Estimated by a model fitted to DFT

| formula | symmetry | case | functional | remark | result |
|---|---|---|---|---|---|
| zinc-blende InP | - | complex of S substituting for P and W in place of one In atom | ML-predicted HSE06 | - | E_B (neutral) 0.5 eV |
| polar orthorhombic HfO2 | - | interstitial Y in the +3 charge state | ML-predicted r2SCAN | - | migration energy 2.42 eV |
| c-Si | - | O in place of one Si atom next to a Na interstitial | ML-predicted HSE06 | shallow levels aren't counted | ε(0/-1) referenced to the valence band edge 1.03 eV |
| α-Al2O3 | - | substitutional C on the O site in the first coordination shell of the Cu interstitial | estimated HSE06 | - | binding energy of the 0 complex 1.69 eV |
| wurtzite GaN | P63mc | first-neighbour pair formed by Mn at an interstitial site and substitutional S on the N site | estimated HSE06 | - | charge-conserving binding energy for S_N(+1) + Mn_i(+3) → S_N–Mn_i(+4) -1.88 eV |
| wurtzite AlN | P63mc | Mo in place of one Al atom next to a Mn_i interstitial | estimated HSE06 | shallow levels aren't counted | transition level above valence band (-1/-2) 5.3 eV |
| β-Si3N4 | - | Ca_Si substitution next to Ti at a Si site | ML-predicted HSE06 | shallow levels aren't counted | ε(-1/-2) − E_V 1.82 eV |
| bixbyite Sc2O3 | - | In on Sc's site next to Ti on Sc's site | surrogate HSE06 | shallow levels aren't counted | thermodynamic +2/+1 level above the valence band 0.02 eV |
| crystalline InGaZnO4, with Ga and Zn ordered in rows | - | complex of a Ca_Ga substitution and a sodium atom occupying a zinc site | ML-HSE06 | - | complex binding energy for total charge -2 -0.41 eV |
| tetragonal ZrO2 | - | diffusing Ga interstitials in the +3 charge state | surrogate r2SCAN | - | migration barrier 1.92 eV |
| C-type Y2O3 | - | C_Y-Mo_Y complex | ML-predicted HSE06 | - | charge-conserving binding energy for C_Y(-4) + Mo_Y(-1) → C_Y–Mo_Y(-5) 1.12 eV |
| MoS2 | P63/mmc | 0 state of O in interstitial configuration, bulk 2H | surrogate HSE06 | - | migration barrier 1.5 eV |
| wurtzite BeO | - | 0 state of diffusing Au interstitials | ML-predicted HSE06 | - | long-range migration barrier 0.76 eV |
| Au | Fm-3m | O hopping via vacancies, fcc, on Au's site, paired with a vacancy of Au | estimated r2SCAN | - | migration barrier 0.31 eV |
| zinc-blende GaAs | - | F substituting for As paired with a Ga vacancy | surrogate HSE06 | shallow levels aren't counted | +1/0 level, VBM-referenced 0.11 eV |
| bulk 2H-WSe2 | - | one Co atom in an interstitial position next to substitutional Na on the W site | ML-estimated HSE06 | shallow levels aren't counted | transition level for 0/-1 relative to the VBM 0.44 eV |
| bixbyite In2O3 | - | N interstitial with Zr at a site normally held by In as its nearest neighbour | ML-predicted HSE06 | - | binding energy at E_F = mid-gap -0.13 eV |
| ZrSiO4 | I41/amd | Na replacing a Zr atom next to a Ti_Zr substitution | ML-HSE06 | shallow levels aren't counted | +1/0 level relative to the VBM 0.34 eV |
| β-Ga2O3 | - | 1NN complex of the Cl-on-O substitution with Mo on the Ga sublattice | ML-estimated HSE06 | shallow levels aren't counted | thermodynamic charge transition level (+4/+3) from the valence band 1.02 eV |
| HfZrO4 | Pc | Ga_Hf-Si_Zr complex, an ordered alloy | estimated HSE06 | shallow levels aren't counted | energy of the +2/+1 transition above the valence band top 0.54 eV |
| diamond | - | Cl at a site normally held by C as a nearest neighbour of one Bi atom in place of a host C atom | estimated HSE06 | shallow levels aren't counted | E(0/-1) − E_VBM 3.97 eV |
| alpha-quartz SiO2 | P3221 | vacancy of Si next to interstitial vanadium (V, which isn't a vacancy) | ML-predicted HSE06 | - | E_bind (positive = bound) for V(Si) (q = -2) + vanadium(i) (q = +1) -> (V(Si)–vanadium(i)) (q = -1) 6.39 eV |
| h-boron nitride | P63/mmc | complex formed by antisite N on the B sublattice and a vanadium interstitial | ML-predicted DFT-HSE06 | shallow levels aren't counted | transition level ε(+/0) measured from the VBM 4.04 eV |
| rutile GeO2 | P42/mnm | interstitial F atom directly beside N on the O sublattice | ML-HSE06 | shallow levels aren't counted | transition level above valence band (+5/+4) 0.07 eV |
| 4H-SiC | - | Ru_C-C_i complex | ML-predicted HSE06 | shallow levels aren't counted | ε(0/-1) − E_V 2.94 eV |
| diamond-cubic Ge | Fd-3m | In_Ge-Na_i complex | estimated HSE06 | - | binding energy for all-neutral constituents 1.17 eV |
| wurtzite ZnO | - | Ga_Zn-Sc_Zn complex | estimated HSE06 | - | complex binding energy with E_F at the conduction band's bottom -0.46 eV |
| LaAlO3 | R-3c | S interstitial [-2], rhombohedral | ML-predicted HSE06 | - | migration enthalpy 1.23 eV |
| hexagonal La2O3 | - | complex of an In atom occupying a La site and Re in place of one La atom | surrogate HSE06 | - | pair binding energy (In_La(0) + Re_La(+2) → In_La–Re_La(+2)) 0.32 eV |
| SiGe, ordered as zinc blende (the real alloy is random) | - | Sn_Ge-Sr_Si complex | ML-estimated HSE06 | shallow levels aren't counted | location of ε(-1/-2) above the valence band edge 0.88 eV |
| YF3 | Pnma | -2 state of S(i), orthorhombic | ML-r2SCAN | - | migration barrier 1.1 eV |
| ZnTe | F-43m | -1 state of As(i), zinc-blende | surrogate HSE06 | - | hopping barrier for long-range diffusion 0.62 eV |